Approximate values: calculated results with some random noise added.

Density functional theory with approximate HSE06 hybrid DFT puts the complex binding energy (positive = bound) for neutral defects for As on Ge's site next to Si on Ge's site in rutile GeO2 (P42/mnm) at 0.11 eV.
Q: What is the approximate r2SCAN+rVV10 with HSE06 band edges electron barrier from SnO2 into Ca5P3O12F for apatite Ca5P3O12F(11-20) on a tetragonal SnO2(110) substrate? A: 4.15 eV.
Density functional theory with approximate r2SCAN meta-GGA puts the E_seg (relative to bulk Si0.75Ge0.25) for substitutional Tl on Ge or Si sites at the Si0.75Ge0.25/Si(001) interface (1.69 x 10^14 cm^-2) (remark: the alloy is an ordered stand-in) at 0.07 eV.
Within the approximate r2SCAN meta-GGA approximation, the metastable (+/0) donor level above the valence band for silicon at the lanthanum position in A-La2O3 takes the value about 3.81 eV.
The entry for the Ru(20-21) GB with O_i at site 1 and O_i at site 3 records the approximate LDA (VASP, on a learned potential's structure) segregation energy per defect as about -1.52 eV.
Estimated metastable (0/−) acceptor level above the valence band for the lanthanum–nitrogen complex (La_{Hf}–N_{O}) in ordered Hf0.5Zr0.5O2 (Pc, No. 7, ordered alloy structure) (approximate HSE06 hybrid DFT): about 2.5 eV.
Our approximate HSE06 hybrid DFT estimate of the E_seg (relative to bulk In0.5Ga0.5P) for Mg substituting for Al, Ga or In at the In0.5Al0.5P/In0.5Ga0.5P(001) interface (1.55 x 10^14 cm^-2) is about 0.02 eV.
The entry for the niobium–vacancy complex (Nb_{Hf}–V_{O}) in monoclinic HfO2 (P21/c, No. 14) records the approximate HSE06 hybrid DFT (0/−) acceptor level below the conduction band as about 1.37 eV.
Note that the approximate r2SCAN+rVV10 with HSE06 band edges hole barrier from MgB4 into AlSb for orthorhombic MgB4(101) on a cubic AlSb(110) substrate is about 0.61 eV.
System: the magnesium–magnesium complex (Mg_{Zr}–Mg_{Zr}) in m-ZrO2 (remark: the host may rearrange around Mg_Zr–Mg_Zr(0); the host may rearrange around Mg_Zr(+2)); functional: approximate HSE06 hybrid DFT; complex binding energy (positive = bound) for Fermi level at the host's own trapped hole's level: about 0.02 eV.
